Rough figures, taken from calculations and perturbed at random.

Entry for a scandium–nitrogen defect pair (Sc(Mg)–N(O)) in rock-salt MgO: approximate r²SCAN lowest calculated energy vs. the NN pair (charge 0, separation 3.64 Å) = about 0.7 eV.
According to approximate r2SCAN+rVV10 with HSE06 band edges, the VBM of the film relative to the substrate for Ca3SiO(100) on an antimony trisulfide (100) substrate equals 1.3 eV.
For the amorphous Ti0.33(Si,Ge)0.67 contact to Si0.5Ge0.5 with Ge replaced by As at film site 5 (neighbouring atoms 5 Ti, 1 Ge and 1 Si, sample 2), the ΔΦBn at the approximate r2SCAN (VASP, unrelaxed, k points: 4) level of theory is 0.07 eV.
What does approximate HSE06 give for the E_CBM - E(0/1−) of Al on Hf's site next to F on O's site in HfZrO4 (Pc, an ordered alloy)? 0.48 eV.
Checked the approximate r2SCAN+rVV10 with HSE06 band edges CBM of the film relative to the substrate for lead selenide (111) on a GST(0001) substrate and got 0.89 eV.
